Machine-learning estimates, not calculations

formula, space group, system, method, result
cubic Y2O3, -, defect pair of a Na interstitial and O-site I (Na_i–I_O), ML-estimated HSE06, binding energy (positive if they attract) (I_O(+2) + Na_i(+1) → I_O–Na_i(+3)) -0.32 eV
ceria (CeO2), "Fm-3m, #225", defect pair of an O vacancy and Ce-site Zn (V_O–Zn_Ce), surrogate HSE06, binding energy (positive if they attract) (Zn_Ce(-2) + v_O(+1) → Zn_Ce–v_O(-1)) 1.01 eV
cubic ZnTe, "F-43m, #216", defect pair of Zn-site Mn and Zn-site Cd (Mn_Zn–Cd_Zn), ML-predicted HSE06, binding energy (positive if they attract) (Cd_Zn(0) + Mn_Zn(0) → Cd_Zn–Mn_Zn(0)) 0.11 eV
monoclinic ordered Hf0.5Zr0.5O2, "Pc, #7", "defect pair of Zr-site Zn and Hf-site Y (Zn_Zr–Y_Hf), alloy with ordered site occupancy", ML-HSE06, binding energy (positive if they attract) (Y_Hf(0) + Zn_Zr(0) → Y_Hf–Zn_Zr(0)) 0.94 eV
molybdenite (MoS2), "P6_3/mmc, #194", defect pair of Mo-site Y and Mo-site W (Y_Mo–W_Mo), ML-predicted HSE06, binding energy (positive if they attract) (between neutral defects) -0.04 eV
zircon-type HfSiO4, -, defect pair of a Fe interstitial and Si-site Ti (Fe_i–Ti_Si), surrogate HSE06, binding energy (positive if they attract) (Ti_Si(0) + Fe_i(0) → Ti_Si–Fe_i(0)) 0.73 eV
zinc-blende InP, F-43m, La on In's site next to Sr on In's site, ML-estimated HSE06, binding energy (positive if they attract) (between neutral defects) 0.05 eV
diamond cubic Si, -, defect pair of a substitutional vanadium impurity and a substitutional C impurity, ML-HSE06, binding energy (positive if they attract) (C_Si(0) + vanadium_Si(+1) → C_Si–vanadium_Si(+1)) 0.07 eV